- Ag3MnS4 (I-42m), (001) surface: ML-DFT-r2SCAN surface energy γ 0.3 J/m²
- TiTa3N4 (Pnnm, No. 58), (110) facet: ML-DFT-r2SCAN surface energy γ 2.6 J/m²
- Pr3AlO6 (R-3, No. 148), (11-20) facet: ML-DFT-r2SCAN surface energy γ 1.0 J/m²
- LiLaTe2 (P3m1, No. 156), (01-12) facet: ML-DFT-r2SCAN surface energy γ 0.3 J/m²
- AgSnPO5 (C2/c, No. 15), (100) facet: ML-DFT-r2SCAN surface energy γ 0.7 J/m²
- V3Ru3GeIn2 (P-62m, No. 189), (10-10) facet: ML-DFT-r2SCAN surface energy γ 1.6 J/m²
- LaCr3O6 (Cmcm, No. 63), (112) facet: ML-DFT-r2SCAN surface energy γ 1.3 J/m²
- TlDyP2Se6 (P21), (001) surface: ML-r²SCAN+rVV10 surface energy γ 0.3 J/m²
- Y4Te4Se (I4/m, No. 87), (110) facet: ML-DFT-r2SCAN surface energy γ 0.5 J/m²
- Ba3SrSn2 (Ibam), (010) surface: ML-DFT-r2SCAN surface energy γ 0.4 J/m²
- TiPt5Sb (P4/mmm), (201) surface: ML-DFT-r2SCAN surface energy γ 1.4 J/m²
- CuMoC (Fdd2, No. 43), (151) facet: ML-DFT-r2SCAN surface energy γ 2.0 J/m²
- Li2TiN2 (Ibca, No. 73), (111) facet: ML-DFT-r2SCAN surface energy γ 1.3 J/m²
- MgHfI3Cl3 (I4/mmm), (101) surface: ML-r²SCAN+rVV10 surface energy γ 0.2 J/m²
- Ho3InC3 (Pmma, No. 51), (111) facet: ML-DFT-r2SCAN surface energy γ 1.2 J/m²
- CaAl2O4 (Pnma, No. 62), (101) facet: ML-r²SCAN+rVV10 surface energy γ 2.0 J/m²